Learned estimates of DFT results for materials that may not exist (not simulated directly).

Formula; Space group; Case; Method; Remark; Result
Mo4O11; Pnma; -; ML-r2SCAN meta-GGA; -; bulk modulus 79 GPa
Pd2PtCu; Fm-3m, #225; -; ML-HSE06 hybrid DFT; -; predicted band gap 0.0 eV
MgZn2O3; Cmc2_1, #36; -; ML-r2SCAN+rVV10; -; shear modulus 43 GPa
Ba6MgGa5; R3m; -; ML-r2SCAN meta-GGA; -; bulk modulus 22 GPa
CaGe2/β-Ga2O3(100) metal-semiconductor junction; -; -; ML-r2SCAN with HSE06 band edges; this method failed a lab check; electron barrier 0.2 eV
Ho6CrN6F6; R-3, #148; -; ML-r2SCAN meta-GGA; -; shear modulus 63 GPa
LaMgO2; P4/mmm, #123; neutral O vacancy, O-rich growth conditions; ML-r2SCAN meta-GGA; -; defect formation energy 6.4 eV
TaP4; C2/c, #15; -; ML-r2SCAN meta-GGA; -; predicted band gap 0.0 eV
Ga0.75Al0.25N–Ga0.875In0.125N heterointerface, pseudomorphic on GaN(0001); -; -; ML-HSE06+SOC; this method failed a lab check; hole barrier from the first layer into the second -0.3 eV
cubic HfN(100) contact on orthorhombic CaSO4(010); -; -; ML-r2SCAN+rVV10 with HSE06 band edges; this method failed a lab check; electron barrier 1.5 eV
amorphous Zn46Ge36Mo11Nb7 oxide; -; -; ML-r2SCAN with HSE06's shift; "a learned potential made the glass; this method failed a lab check"; predicted Tauc gap 4.0 eV
Ti4CuGe3C; Fm-3m, #225; -; ML-r2SCAN meta-GGA; -; plasma frequency 2.3 eV
Al4As3P; P-43m, #215; Al vacancy hopping, ion charge: 3, path: the easiest; ML-HSE06 on a learned potential's paths; -; migration barrier 1.8 eV
amorphous 66.7Y2O3·33.3TiO2; -; -; ML-r2SCAN+rVV10; a learned potential made the glass; density 5.0 g/cm³
a-Si0.59B0.41O1.419N0.25; -; -; ML-r2SCAN+rVV10; a learned potential made the glass; density 2.1 g/cm³
AgInP4S6; P3, #143; -; ML-r2SCAN meta-GGA; -; predicted band gap 1.7 eV